Estimates for ideal, clean interfaces

ML-predicted r2SCAN+rVV10 run on P21/m TaSe3(001) on Pm-3m LaSn3(100) finished: W_sep = 1.4 J m⁻²
ML-predicted r2SCAN+rVV10 run on Ag2SiO3 (001) with a HfN (100) overlayer (remark: this method failed a lab check: work of separation) finished: W_sep = 2.3 J m⁻²
ML-predicted r2SCAN+rVV10 run on NbIr (101) with a V3Si (100) overlayer finished: W_sep = 4.8 J m⁻²
ML-predicted r2SCAN+rVV10 run on RuB2 (100) with a NiB (110) overlayer finished: W_sep = 3.9 J m⁻²
ML-predicted r2SCAN+rVV10 run on Pm-3m KMgH3(110) on I-42d ZnSiAs2(110) finished: W_sep = 1.2 J m⁻²
ML-predicted r2SCAN+rVV10 run on Cs2PbCl6 (111) with a TiTc (111) overlayer (remark: this method failed a lab check: work of separation) finished: W_sep = 2.3 J m⁻²
ML-predicted r2SCAN+rVV10 run on V (110) on a caesium chloride-type RuSi (110) substrate (remark: this method has passed no lab check, and failed one on pairs that react) finished: W_sep = 4.6 J m⁻²
ML-predicted r2SCAN+rVV10 run on Fm-3m HoS(100) on Fm-3m Ca(100) finished: W_sep = 1.3 J m⁻²